Estimated by a model fitted to DFT

wurtzite ZnO (P63mc), silicon atom occupying an oxygen site beside germanium substituting for zinc; ML-estimated HSE06 (remark: shallow levels aren't counted); thermodynamic +2/+1 level above the valence band: 2.17 eV
beta-Si3N4 (P63/m), nearest-neighbour configuration of Br at a site normally held by N and a single Ga atom replacing Si; estimated HSE06; association energy for Br_N(-2) + Ga_Si(-1) → Br_N–Ga_Si(-3): -0.66 eV
rutile TiO2 (P42/mnm), nearest-neighbor pair of Si on the Ti site and F on the O site; surrogate HSE06; binding energy (positive if they attract) (F_O(+1) + Si_Ti(0) → F_O–Si_Ti(+1)): 0.05 eV
sapphire (Al2O3), Ge_Al-Al_i pair; surrogate HSE06; energy released by the reaction Ge_Al(-2) + Al_i(+1) → Ge_Al–Al_i(-1): 3.57 eV